1. ZrTe2–single-layer BiOCl interface: ML-r2SCAN+rVV10 with HSE06 band edges (remark: this method failed a lab check) electron barrier 0.32 eV
2. double-layer NbFeTe2: ML-r2SCAN+rVV10 (remark: this method failed a lab check) work of separation 0.356 J/m²
3. Cs2PaUS6 (space group Pna2_1): ML-r2SCAN and r2SCAN+rVV10 static dielectric constant 19.1
4. V(NO3)(O2) (space group Cc): ML-r2SCAN electronic permittivity by r2SCAN 3.36
5. PdZnAl(211) surface (space group F-43m): ML-r2SCAN surface energy 1.20 J/m²
6. junction between β-Ga1.25Al0.75O3 and β-Al0.25In0.5Ga1.25O3, strained to β-In0.25Ga1.75O3 (010): an ML model of a dielectric-dependent hybrid+SOC (remark: this method failed a lab check) electron barrier from the first layer into the second -0.95 eV
7. Sr9BiTe6As (space group P1), for T = 300 K: ML-r2SCAN isotopically pure lattice thermal conductivity 1.96 W/(m K)
8. Sr5Nb2O10(111) surface (space group Cmc2_1): ML-r2SCAN+U ionization energy 4.33 eV
9. Ba9Sr3V9Bi4O41 (space group R-3m): ML-HSE06 estimated band gap 0.10 eV
10. NaSmUO5 (space group P2_1/c): ML-r2SCAN+U, with HSE06's ε∞ static dielectric constant 14.3
11. GdSi/6H-SiC(0001) interface: ML-r2SCAN interface energy 1.95 J/m²
12. SnH5C2PO3 (space group Cc), point defect Cl_O, in the growth limit that most favours this defect: ML-r2SCAN with HSE06 band edges (remark: further charges may be stable) formation energy with Fermi level in mid gap 1.82 eV
13. Y3Ag3Bi4 (space group I-43d), temperature: 300: ML-r2SCAN mean lattice thermal conductivity with one isotope of each element at 300 K by the Boltzmann equation in r2SCAN 1.08 W/(m K)
14. BaHfSi3O9 (space group P-6c2), point defect N_O: ML-HSE06 (remark: further charges may be stable) transition level above valence band (0/-1) 2.49 eV
15. Sc6IrZn5 (space group Cmmm): ML-r2SCAN formation energy -0.55 eV per atom
16. Cu on Ge(111): ML-r2SCAN interface energy 0.91 J/m²